Estimates, from a fitted model

Columns: ML-estimated second-order elastic constant C44 [GPa]; ML-estimated bulk modulus [GPa]; ML-estimated atomic volume [Å³]; ML-estimated Debye temperature [K]
Fe2.9Ti0.1O4 is 70 182 10.3 527
Ba3ZnN2O is 19.7 55 22 235
CeIr12Os3 is 153 319 15.0 336
Li3GaS3 is 24.3 40.1 18.2 388
OSc is 102 173 11.3 666
RuNb4Si3 is 120 207 15.4 458
Co3Sb7 is 62 108 21 327
Cu0.99Au0.01 is 76 141 11.8 339
Cu0.95Ag0.05 [Fm-3m] is 73 140 12.0 332
ZrBr2 is 15.9 33.1 25 215